| compound | space group | case | functional | remark | result |
|---|---|---|---|---|---|
| rhombohedral Bi (bismuth) | R3̄m | isolated Mn solute atom | ML-r²SCAN+rVV10 | - | enthalpy of solution from the pure element 1.04 eV |
| film of Ga(010) on Sr-terminated cubic perovskite-type SrVO₃(001) | - | - | ML-r²SCAN+rVV10 | this method failed a lab check | work of separation 0.87 J m-2 |
| cubic Mo₂Ta | Fd3̄m | (100) facet | ML-r²SCAN+rVV10 | - | E_vac − E_F 4.03 eV |
| C10H17Cl3CuN4O | P-1 | - | ML-r²SCAN+rVV10 | - | rigidity modulus 6.3 GPa |